ML estimates (not first-principles results):

[ML-HSE06 + spin-orbit coupling] interface of InAs1−xPx (x = 0.5625) with InAs, (110) orientation, at the in-plane lattice constant of InAs (remark: this method failed a lab check): conduction band offset (InAs relative to InAs0.4375P0.5625) = -0.2 eV
[an ML model of a learned potential] amorphous Ge24As18Se21Te37: mass density = 4.9 g/cm³
[ML-DD-RSH-CAM with spin-orbit coupling] tetragonal BiCCuGaSe5 (I4_122, no. 98): estimated band gap = 1.1 eV
[ML-r²SCAN] Tl3Ce2YS6 (C2/m), (11-2) surface: VBM depth below vacuum = 3.4 eV
[ML-r²SCAN+rVV10] amorphous Si30H43N14C13 at 2.351 g/cm³ (remark: a learned potential made the glass): elastic modulus (E) = 130 GPa
[ML-r²SCAN with hybrid band edges] amorphous Al0.8Ga0.2O1.29N0.14 on Ge (remark: a learned potential made the glass; this method failed a lab check): electron injection barrier = 1.9 eV
[ML-r²SCAN with HSE06 band edges] interface between InP3 and AlGaAs2(001) (remark: this method failed a lab check): n-SBH = 0.9 eV
[ML-r²SCAN+rVV10] P2_1/c La2SiO5(100) grown on P4/nmm SrHBr(001) (remark: this method failed a lab check): interface separation energy = 0.3 J/m²
[ML-r²SCAN] Ge5Rh3W2S25 (C2): low-frequency dielectric constant = 8
[ML-r²SCAN+rVV10] 1L-GaTe/Cr(110) interface: W_ad (unrelaxed) = 1.3 J/m²
[ML-HSE] rhombohedral CuBeAlO3 (copper beryllium aluminum oxide) (R3m, no. 160): estimated band gap = 3.9 eV
[ML-r²SCAN] Ag (P63/mmc), dilute Ga solute: enthalpy of solution from the pure element = -0.1 eV
[ML-r²SCAN+rVV10] 1L-GeS/Cu(110) interface: W_ad (unrelaxed) = 1.7 J/m²
[ML-HSE] orthorhombic Au2S (gold sulfide) (Cmcm, no. 63), (100) surface, from the bulk band edges: VBM depth below vacuum = 6.1 eV
[ML-r²SCAN+rVV10] Pm-3m Cu3Au(100) on Pm-3m BaSnO3(100), fit 3 (remark: this method failed a lab check): interface separation energy = 2.0 J/m²
[ML-r²SCAN] amorphous SiO2/HfO2 with an oxide layer of 50% Tc and 50% Sc (remark: a learned potential made the glass; this method failed a lab check; the HfO2 is largely crystalline): ΔV_th = -0.21 V